Surrogate-model predictions for materials that may not exist (not simulated directly):

monoclinic LiLa(CN$_{2}$)$_{2}$ (space group No. 11) by ML-r²SCAN -> electronic permittivity by r2SCAN 4.0
Au alloyed with As (T = 750 K) by ML-r²SCAN -> free energy of segregation to grain boundaries -0.4 eV
Si$_{0.72}$Ta$_{0.23}$Al$_{0.05}$O$_{1.25}$N$_{0.56}$ glass by ML-r²SCAN (remark: a learned potential made the glass) -> formation energy -2.2 eV/atom
Si24Se47S (space group P1), Si and Se on each other's sites, charge: 0 by ML-r²SCAN+rVV10 -> energy to exchange two nearby atoms 3.3 eV
orthorhombic LaAu$_{3}$Cr$_{2}$ (space group No. 63) by ML-r²SCAN -> bulk modulus 97 GPa
Co$_{3}$Cu gate on a-Al$_{2}$O$_{3}$ by ML-r²SCAN (remark: a learned potential made the glass) -> unrelaxed work of separation 1.4 J/m²
monoclinic lutetium pyrosilicate (space group No. 15), Lu-on-Si antisite defect by ML-DD-RSH-CAM (remark: further charges may be stable) -> transition level above valence band (0/-1) 2.8 eV
cubic Sr$_{4}$Al$_{6}$O$_{13}$ (space group No. 217) by ML-r²SCAN+rVV10 -> formation energy -3.3 eV per atom
trigonal HgTc$_{2}$O$_{8}$ (space group No. 147), 300 K by ML-r²SCAN -> isotopically pure lattice thermal conductivity 1.0 W/(m K)
orthorhombic barium zirconium selenide (space group No. 62), (0 1 0) face by ML-r²SCAN -> surface energy 0.5 J/m²
Si$_{0.83}$Ti$_{0.17}$O$_{1.08}$N$_{0.61}$ glass by an ML model of a learned potential -> density 2.8 g/cm³
tetragonal PdAgAu (space group No. 107) by ML-HSE -> estimated band gap 0.0 eV
R-3m Bi2Se3(0001) on Pnma Tl2BeF4(001) by ML-r²SCAN+rVV10 (remark: this method failed a lab check) -> work of separation 0.2 J/m²
Na2MgSnSe4 (space group I-42m) by ML-r²SCAN -> hole mass 1.1 m_e
monoclinic tin(IV) selenite (space group No. 14), Al at the Sn position, in the growth regime where the defect forms most readily by ML-r²SCAN with HSE06 band edges (remark: further charges may be stable) -> formation energy with Fermi level in mid gap 0.1 eV
monoclinic CrMnS$_{4}$ (space group No. 12) by ML-r²SCAN+rVV10 -> estimated band gap 0.0 eV
melt-quenched amorphous silicon aluminum tantalum oxide (Al/(Si+Al+Ta) = 0.08, Ta/(Si+Al+Ta) = 0.04) by ML-r²SCAN (remark: a learned potential made the glass) -> formation energy -2.9 eV/atom
orthorhombic Hf$_{7}$Cu$_{10}$ (space group No. 64) by ML-r²SCAN, quasi-harmonic to first order -> mean linear thermal expansion at 300 K by r2SCAN 10 10⁻⁶/K
orthorhombic PrCdSbO (space group No. 19) by ML-r²SCAN -> hole mass 0.4 m_e
trigonal Pt$_{2}$B (space group No. 164) by ML-DFT-LDA -> bulk modulus 275 GPa
HgIn2Se2 (space group R-3m), Eu on In's site, in the growth that favours it most by ML-r²SCAN with HSE06 band edges (remark: further charges may be stable) -> formation energy with Fermi level in mid gap 1.3 eV
Os$_{3}$Ru gate on a-Al$_{2}$O$_{3}$, with 2 O/nm² at the interface by ML-r²SCAN (remark: a learned potential made the glass) -> unrelaxed work of separation 1.6 J/m²
monolayer MoSi2N4 on Ru(10-10) by ML-r²SCAN+rVV10 with HSE06 band edges (remark: this method failed a lab check) -> electron barrier 0.1 eV
orthorhombic MnAlZrO$_{5}$ (space group No. 62) by ML-r²SCAN+U -> formation energy -3.1 eV per atom